Compound & Functional & Remark & Result \\
\hline
I4/mmm ZrAl3(001) on F-43m ZnTe(110) & ML-r²SCAN+rVV10 with HSE06 band edges & this method failed a lab check & electron injection barrier 1.0 eV \\
amorphous Al$_2$O$_3$ with a crystalline Cr$_3$NbC$_4$ overlayer, interfacial oxygen 2 nm⁻² & ML-r2SCAN & a learned potential made the glass; this method failed a lab check & effective workfunction Φ$_{eff}$ 4.1 eV \\